Estimated by a model fitted to DFT

According to estimated r2SCAN+rVV10, a film of Pm(0001) on Nb3Te(100) has a work of separation of 2.8 J/m^2. At the estimated r2SCAN+rVV10 level, a film of diiridium phosphide (110) on LaAsTe(001) (remark: this method failed a lab check: work of separation) shows a work of separation of 1.7 J/m^2. At the estimated r2SCAN+rVV10 level, I-42m V3S(110) on P63/mmc Tb(0001) shows a work of separation of 2.9 J/m^2. According to estimated r2SCAN+rVV10, a film of titanium diantimonide (110) on Bi2Te2Se(0001) (remark: this method failed a lab check: work of separation) has a work of separation of 0.5 J/m^2. According to estimated r2SCAN+rVV10, a film of rubidium oxide (111) on arsenic triselenide (010) has a work of separation of 0.4 J/m^2. At the estimated r2SCAN+rVV10 level, a film of arsenic(0001) on bismuth telluride (0001) (remark: this method failed a lab check: work of separation) shows a work of separation of 0.3 J/m^2. At the estimated r2SCAN+rVV10 level, a film of Ba2NF(01-12) on silver copper sulfide (100) shows a work of separation of 0.7 J/m^2. At the estimated r2SCAN+rVV10 level, a film of BiAlO3(11-20) on RbSmO2(10-14) shows a work of separation of 1.2 J/m^2. At the estimated r2SCAN+rVV10 level, Cmcm TiSi2(021) on Fm-3m Al(100) shows a work of separation of 2 J/m^2. According to estimated r2SCAN+rVV10, a film of nickel antimonide (10-10) on cadmium fluoride (111) (remark: this method failed a lab check: work of separation) has a work of separation of 0.3 J/m^2. According to estimated r2SCAN+rVV10, a film of tricalcium tungstate (10-1) on neodymium oxyselenide (01-11) has a work of separation of 1.4 J/m^2. According to estimated r2SCAN+rVV10, a film of palladium monogermanide (111) on hexagonal yttrium disilicide (11-20) has a work of separation of 2.1 J/m^2. At the estimated r2SCAN+rVV10 level, a film of yttrium dodecaboride (100) on cubic carbon(110) (remark: this method failed a lab check: work of separation) shows a work of separation of 5.4 J/m^2. At the estimated r2SCAN+rVV10 level, I-43d Y2C3(110) on Fm-3m Al(110) shows a work of separation of 2.1 J/m^2. At the estimated r2SCAN+rVV10 level, P63/mmc CuS(0001) on Im-3m K(100) shows a work of separation of 1.5 J/m^2. According to estimated r2SCAN+rVV10, a film of lead(001) on magnesium carbonate (10−14) (remark: this method failed a lab check: a work of adhesion's change between two substrates) has a work of separation of 0.3 J/m^2.